# Values estimated by a neural network for materials that may not exist (not simulated directly)

With ML-hybrid DFT (HSE06), we obtain for Sr7Mg5Si8O28 in Cm an estimated energy band gap of 6.1 eV.
With ML-GW (G₀W₀@r2SCAN), we obtain for Hf₃O₃P₂ in Cmcm, orthorhombic an estimated energy band gap of 2.2 eV.
Calculations on LuMo(PO4)3 in P21/c with ML-hybrid DFT (HSE06) yield an estimated energy band gap of 3.2 eV.
With ML-hybrid DFT (HSE06), we obtain for Ga₂AlPSe₃ in Cm, monoclinic an estimated energy band gap of 1.6 eV.
With ML-hybrid DFT (HSE06), we obtain for Ta3S4 in P3m1 an estimated energy band gap of 0.0 eV.
With ML-hybrid DFT (HSE06), we obtain for B₁₈H₁₀N₂SSe in Pmn2₁, orthorhombic an estimated energy band gap of 3.8 eV.
Calculations on calcium thorium phosphate (CaTh(PO₄)₂) in Pmmn, orthorhombic with ML-hybrid DFT (HSE06) yield an estimated energy band gap of 7.0 eV.
With ML-hybrid DFT (HSE06), we obtain for Mg₅Be₅Te₆S₄ in P-4m2, tetragonal an estimated energy band gap of 2.6 eV.
Calculations on Se₁₂H₁₂Cl₃NO₂ in P-1, triclinic with ML-hybrid DFT (HSE06) yield an estimated energy band gap of 2.4 eV.
With ML-hybrid DFT (HSE06), we obtain for Gd2BaMnO6 in P21 an estimated energy band gap of 3.5 eV.
With ML-hybrid DFT (HSE06), we obtain for CsRbErTlBr₆ in P2₁/c, monoclinic (remark: 4f levels left out) an estimated energy band gap of 4.9 eV.
Calculations on Cu₂HgBr₄ in P-42m, tetragonal with ML-hybrid DFT (HSE06) yield an estimated energy band gap of 1.4 eV.
With ML-G0W0 with spin-orbit coupling, we obtain for ZrGe₂O₆ in C2/c, monoclinic an estimated energy band gap of 7.1 eV.
Calculations on Ca₃La₄Zn₃Au₄O₁₈ in C2/m, monoclinic with ML-DD-r2SCANH with spin-orbit coupling yield an estimated energy band gap of 3.4 eV.
Calculations on Ce₂AcUO₈ in Pmmm, orthorhombic with ML-hybrid DFT (HSE06) yield an estimated energy band gap of 2.0 eV.
Calculations on SrCaSn₂O₆ in P2₁, monoclinic with ML-hybrid DFT (HSE06) yield an estimated energy band gap of 3.8 eV.
With ML-hybrid DFT (HSE06), we obtain for GdTi3In2Os3Rh3O22 in Cmmm an estimated energy band gap of 1.1 eV.
With ML-hybrid DFT (HSE06), we obtain for CaUC2 in I41/amd an estimated energy band gap of 0.3 eV.
Calculations on Si5MoH8NO2F7 in C2/m with ML-hybrid DFT (HSE06) yield an estimated energy band gap of 3.4 eV.
Calculations on K₃Li₂Ti₂F₁₁ in P1, triclinic with ML-hybrid DFT (HSE06) yield an estimated energy band gap of 3.1 eV.
With ML-hybrid DFT (HSE06), we obtain for Na₂GeSb₂S₆ in C2/m, monoclinic an estimated energy band gap of 1.1 eV.
Calculations on Tl₂Sb₂Te in R-3m, rhombohedral with ML-hybrid DFT (HSE06) yield an estimated energy band gap of 0.0 eV.
Calculations on Pt₂GaO₆ in P4₂/mnm, tetragonal with ML-hybrid DFT (HSE06) yield an estimated energy band gap of 0.0 eV.
With ML-hybrid DFT (HSE06), we obtain for Ba₅SrLa₂Co₄O₁₅ in R3, rhombohedral an estimated energy band gap of 3.4 eV.
With ML-hybrid DFT (HSE06), we obtain for Cs₃KCdCl₆ in R-3c, rhombohedral an estimated energy band gap of 5.6 eV.
Calculations on TlGeSe3 in P-1 with ML-hybrid DFT (HSE06) yield an estimated energy band gap of 1.7 eV.
With ML-hybrid DFT (HSE06), we obtain for Ga₄Pt₂Pb₂O₁₃ in Pnna, orthorhombic an estimated energy band gap of 1.6 eV.
Calculations on NiSn(SO₄)₂ in Cmc2₁, orthorhombic with ML-hybrid DFT (HSE06) yield an estimated energy band gap of 4.9 eV.
With ML-hybrid DFT (HSE06), we obtain for Al₂PtGe₄ in Pccn, orthorhombic an estimated energy band gap of 0.0 eV.
Calculations on SiBi₃Ge₅O₁₄(AsO₄) in P1, triclinic with ML-hybrid DFT (HSE06) yield an estimated energy band gap of 4.6 eV.
Calculations on CH₆ClFO in Pbcm, orthorhombic with ML-hybrid DFT (HSE06) yield an estimated energy band gap of 7.5 eV.
With ML-hybrid DFT (HSE06), we obtain for LaCuSnSe₂S in Cmcm, orthorhombic an estimated energy band gap of 1.8 eV.